Estimates for ideal, clean interfaces

[estimated r2SCAN+rVV10] hexagonal CdSe(112̄0) deposited on Sc₂S₃(001): work of separation = 0.39 J/m2
[estimated r2SCAN+rVV10] cubic C(111) deposited on Ge₄As₂Te₇(0001): work of separation = 0.76 J/m2
[estimated r2SCAN+rVV10] ZrNi₃(101̄0) deposited on Ni₂In₃(0001): work of separation = 2.84 J/m2
[estimated r2SCAN+rVV10] PtCoO₂(0001) deposited on NbP(103): work of separation = 5.08 J/m2
[estimated r2SCAN+rVV10] SnSe(100) [Pnma] deposited on FeBO₃(0001): work of separation = 0.72 J/m2
[estimated r2SCAN+rVV10] Cr₃C₂(101) deposited on Mg(0001): work of separation = 2.41 J/m2
[estimated r2SCAN+rVV10] Zr(0001) coating on ZnF₂(100) (rutile structure) (remark: this method has passed no lab check, and failed one on pairs that react): work of separation = 2.9 J/m2
[estimated r2SCAN+rVV10] InAs(100) deposited on tetragonal GeO₂(100): work of separation = 0.57 J/m2
[estimated r2SCAN+rVV10] ScS(100) deposited on GeSe(001) (remark: this method failed a lab check: work of separation): work of separation = 0.66 J/m2
[estimated r2SCAN+rVV10] Im-3 CoSb3(110) on F-43m YNiBi(110): work of separation = 1.92 J/m2
[estimated r2SCAN+rVV10] Hf₂Si(211) deposited on Rh(111): work of separation = 5.22 J/m2
[estimated r2SCAN+rVV10] Ge(110) deposited on ZnGeN₂(010): work of separation = 2.06 J/m2
[estimated r2SCAN+rVV10] Li(110) deposited on Rb₂S(110) (remark: this method failed a lab check: work of separation): work of separation = 0.49 J/m2
[estimated r2SCAN+rVV10] P-421c Pd4Se(100) on Pbam Ca2SnO4(010) (remark: this method failed a lab check: work of separation): work of separation = 1.71 J/m2
[estimated r2SCAN+rVV10] Pd(111) coating on ReB₂(101̄0) (rhenium diboride structure) (remark: this method has passed no lab check, and failed one on pairs that react): work of separation = 4.58 J/m2
[estimated r2SCAN+rVV10] Fm-3m Al(110) on Fm-3m Ir2P(100): work of separation = 5.68 J/m2
[estimated r2SCAN+rVV10] LaMg(110) deposited on Ba₂MgWO₆(100) (remark: this method failed a lab check: work of separation): work of separation = 1.68 J/m2
[estimated r2SCAN+rVV10] Gd₂BiO₂(101) deposited on Ti(0001): work of separation = 2.86 J/m2
[estimated r2SCAN+rVV10] HoTl(100) deposited on Y₂C₃(100): work of separation = 2.73 J/m2
[estimated r2SCAN+rVV10] Nb₃B₂(100) deposited on LaS(100): work of separation = 1.84 J/m2
[estimated r2SCAN+rVV10] Ba₂Nb₅O₉(001) deposited on TaRu(110): work of separation = 2.53 J/m2
[estimated r2SCAN+rVV10] cubic C(111) deposited on tetragonal GeO₂(101): work of separation = 5.34 J/m2
[estimated r2SCAN+rVV10] TiPtGe(110) deposited on rhombohedral LaAlO₃(101̄4): work of separation = 2.02 J/m2
[estimated r2SCAN+rVV10] I4/mmm In(110) on P4132 Mo3Al2C(110): work of separation = 2.35 J/m2
[estimated r2SCAN+rVV10] NbRu(101) deposited on YNiSb(110) (remark: this method failed a lab check: work of separation): work of separation = 3.18 J/m2
[estimated r2SCAN+rVV10] F-43m ZnSe(110) on Pm-3m PbTiO3(100): work of separation = 0.66 J/m2
[estimated r2SCAN+rVV10] Ba(110) coating on O-terminated PtCoO₂(0001) (delafossite structure) (remark: this method has passed no lab check, and failed one on pairs that react): work of separation = 4.25 J/m2
[estimated r2SCAN+rVV10] I4/mcm Mo2B(101) on Pnma Ir3Si4(100): work of separation = 4.8 J/m2
[estimated r2SCAN+rVV10] Ag(110) deposited on Pt₂Ge(101̄0): work of separation = 2.39 J/m2
[estimated r2SCAN+rVV10] Pm-3m BaSnO3(100) on P-43n Ag3PO4(100): work of separation = 1.71 J/m2
[estimated r2SCAN+rVV10] HfRu(100) deposited on CoSi(111): work of separation = 5 J/m2
[estimated r2SCAN+rVV10] SrMg₂Sb₂(0001) deposited on ThO₂(111): work of separation = 0.85 J/m2